# Properties predicted by machine learning for possibly hypothetical materials (not calculations)

crystal	theory	density [g cm⁻³]
amorphous Si₀.₅Ta₀.₂₈Al₀.₁₆Ti₀.₀₆O₂.₀₆	an ML model of a learned potential	3.65
amorphous SiTaSrTiOxNy (Si:Ta:Sr:Ti = 70:15:10:5, O:N = 77:23)	an ML model of a learned potential	3.58
amorphous Ge₀.₃₃Sb₀.₁Se₀.₄₈S₀.₀₉	an ML model of a learned potential	4.46
amorphous SiTiOxNy (Si:Ti = 71:29, O:N = 94:6)	an ML model of a learned potential	2.59
amorphous Ga₀.₁₈Ge₀.₁₉Te₀.₆₃	an ML model of a learned potential	5.24
amorphous As₀.₂₇Sb₀.₂₉Te₀.₀₃Se₀.₄₁	an ML model of a learned potential	5.02
amorphous SiScOxNy (Si:Sc = 55:45, O:N = 72:28)	an ML model of a learned potential	3.14
amorphous As21Te73Se6	an ML model of a learned potential	5.55
amorphous Si₀.₂₈Sb₀.₀₄S₀.₆₈	an ML model of a learned potential	1.82
amorphous AlScSrOxNy (Al:Sc:Sr = 45:43:12, O:N = 94:6)	an ML model of a learned potential	3.55
amorphous Mg₀.₆Ta₀.₂₆Si₀.₁₄O₁.₅₃	an ML model of a learned potential	4.75
amorphous As23Te77	an ML model of a learned potential	5.65
amorphous Ga₀.₆₄Si₀.₁P₀.₁₄Te₀.₁₂	an ML model of a learned potential	4.64
amorphous Ga₀.₀₉Si₀.₀₇As₀.₄₁Te₀.₃₆Se₀.₀₇	an ML model of a learned potential	4.87
amorphous Si₀.₀₇As₀.₄₅Te₀.₄₈	an ML model of a learned potential	5.07
amorphous Si₀.₅₂Y₀.₄₈O₁.₇₆	an ML model of a learned potential	3.78
amorphous Ga₀.₁₄Sb₀.₆₅Te₀.₂₁	an ML model of a learned potential	5.87
amorphous Sb17Ga5Te56Si22	an ML model of a learned potential	4.83
amorphous AlSiOxNy (Al:Si = 54:46, O:N = 87:13)	an ML model of a learned potential	2.67
amorphous Si52Mg26Ti22 oxide	an ML model of a learned potential	2.74
amorphous Al71Sr29 oxide	an ML model of a learned potential	3.38
amorphous Ge17As8S75	an ML model of a learned potential	2.38
amorphous Ge15As29Si16Te30Se10	an ML model of a learned potential	4.53
amorphous SiAlYOxNy (Si:Al:Y = 52:39:9, O:N = 60:40)	an ML model of a learned potential	3.08